Surrogate-model predictions

surrogate HSE06 predicts that a complex of nitrogen in place of one oxygen atom and a Ti_Al substitution in rhombohedral LaAlO3 has a defect-pair binding energy for N_O(+1) + Ti_Al(+1) → N_O–Ti_Al(+2) of 0.07 eV.